## GaN(000-1) contacted by LuB2
ML-r2SCAN with HSE06 band edges results
remark: this method failed a lab check
electron barrier: -0.40 eV

## α-Al, Sr in dilute solid solution
ML-r²SCAN results
heat of solution from its element: 1.71 eV

## trigonal BeAlPSe (P3m1, #156)
ML-HSE06 results
electronic permittivity: 6.44

## AuSb5 (C2/m)
ML-r2SCAN+rVV10 results
bulk modulus: 68 GPa

## Hf2Ga on β-Ga2O3(001)
ML-r²SCAN results
interface energy: -2.37 J/m²

## amorphous Al0.9Mg0.1O1.45/SiGe stack
ML-r2SCAN with hybrid band edges results
remark: a learned potential made the glass; this method failed a lab check
electron barrier: 2.07 eV

## cubic Au7Se4 (P-43m, #215)
ML-LDA results
bulk modulus: 80 GPa

## orthorhombic K4Sc2Cd2Sn2Te11 (F222, #22), calculated at 300 K
ML-r2SCAN+rVV10 results
isotopically pure lattice thermal conductivity: 0.45 W/(m K)

## interface between crystalline MgTiC2 and amorphous Al2O3, with 7 interfacial O atoms per nm²
ML-r²SCAN results
remark: a learned potential made the glass; this method failed a lab check
effective work function: 4.23 eV

## orthorhombic Ag3AuTe2 (Ibam, #72), neutral V_{Ag} defect, Ag-rich conditions
ML-r²SCAN results
formation energy: 0.15 eV

## tetragonal Ac2GeO2 (I4/mmm, #139), (213) slab
ML-r²SCAN results
surface energy: 0.70 J/m²

## rhombohedral Mn12ZnCo6O33 (R-3m, #166)
ML-r2SCAN+U results
shear modulus: 77 GPa

## Tl2Sr2Pb2Ca3Si4Se16 (I-42d)
ML-HSE06 results
predicted band gap: 2.69 eV

## O-terminated diamond(111) contacted by PdPb2
ML-r2SCAN with HSE06 band edges results
remark: this method failed a lab check
electron barrier: 4.02 eV

## orthorhombic LaCu2B2 (Fddd, #70), (110) slab
ML-r²SCAN results
surface energy: 1.29 J/m²

## amorphous Si0.87Hf0.13O1.455N0.364
ML-r2SCAN+rVV10 results
remark: a learned potential made the glass
Young's modulus: 99 GPa

## Mg on diamond(001)
ML-r²SCAN results
interface energy: 3.50 J/m²

## Pm-3m LaCd(111) on I4mm Pb2ZrTiO6(110) [perovskite (100)]
ML-r2SCAN+rVV10 results
remark: this method failed a lab check
work of separation: 2.46 J/m²

## orthorhombic Sr2ZnAg (Amm2, #38)
ML-r²SCAN results
shear modulus: 12.0 GPa

## amorphous Sb53Y40La7 oxide
an ML model of a learned potential results
density: 4.92 g/cm³

## trigonal PdTi3Ag2 (P-3m1, #164)
ML-r²SCAN results
bulk modulus: 126 GPa

## ScRh2P2 (I4/mmm)
ML-r²SCAN results
shear modulus: 77 GPa

## monoclinic SrZrTe2Se3O4 (P21/m, #11)
ML-HSE06 results
predicted band gap: 1.55 eV

## tetragonal SrCa8Ce7Ir8O48 (P4mm, #99)
ML-r²SCAN results
shear modulus: 54 GPa

## monoclinic O2H3N (P21/c, #14)
ML-r2SCAN+rVV10 results
mean electron effective mass: 3.3 electron masses

## β-(InxGa1−x)2O3 (x = 0.25)/β-(InxGa1−x)2O3 (x = 0.125), pseudomorphic on β-Al0.25In0.5Ga1.25O3(−201)
an ML model of a dielectric-dependent hybrid with spin–orbit coupling results
remark: this method failed a lab check
electron barrier from the first layer into the second: 0.01 eV

## NiHfMoO6 (P-31c)
ML-r2SCAN+U results
shear modulus: 74 GPa

## Ga2TiO5 (Cmcm), (001) surface
ML-r2SCAN+rVV10 results
surface energy: 1.24 J/m²

## triclinic Li5La3Y2Te5S5 (P-1, #2), La_{Li} defect
ML-r2SCAN with HSE06 band edges results
remark: further charges may be stable
transition level above valence band (+1/0): 2.13 eV

## tetragonal Ba3Ca2Bi4 (I4/m, #87)
ML-r2SCAN+rVV10 results
predicted band gap: 0.00 eV

## SrAgScF6 (P-31c), interstitial Zn
ML-DD-RSH-CAM results
remark: further charges may be stable
transition level above valence band (+1/0): 5.80 eV

## amorphous Sc73As27 oxide
ML-HSE06 results
remark: a learned potential made the glass
predicted gap with tail states: 4.93 eV